Estimates, from a fitted model

For each compound: ML-estimated thermal conductivity [W/(m K)]; ML-estimated melting point [K]; ML-estimated bulk modulus B [GPa]
Rb4Cr2V2O13 | 1.31 860 25.5
Ti1.007S0.2O1.8 | 3.27 1800 175
ErB5O8(OH)2 | 2.86 1000 80
Rb0.05TbAg0.95Se2 | 0.78 1400 55
Sc2Rh3In | 49.3 1900 163
Si0.96Ge0.04 (No. 227) | 52 1600 94
Tl4Ge2Pd3Se12 | 0.75 780 25.4
Tl(TeNb)3 (No. 176) | 1.69 1400 47.0